| Crystal | Symmetry | Functional | Result |
|---|---|---|---|
| BaMg2Bi2(10-11)/SrIn2P2(0001) stack | - | ML-r²SCAN+rVV10 | interfacial dipole shift -1.06 eV |
| monoclinic Na3YBi2Se6 | C2/m | ML-r2SCAN | estimated smallest direct gap including spin–orbit coupling (SOC) 1.70 eV |
| orthorhombic Rb3Bi2O | Cmcm | ML-r²SCAN+rVV10 | max. plasma freq. 4.75 eV |
| monoclinic Tl2Pu2O7 | C2/m | ML-r²SCAN shifted to the HSE06 gap | direct optical absorption onset E_onset at 10 μm⁻¹ 2.90 eV |